Learned estimates of DFT results for possibly hypothetical materials (not simulated directly)

compound; functional; Ev(La₂O₃) - Ev(InBSb₂) [eV]
cubic La₂O₃ (110) on top of InBSb₂ (100) [P4̄m2] [zincblende (110)]; ML-r2SCAN+rVV10 with HSE06 band edges; -2.87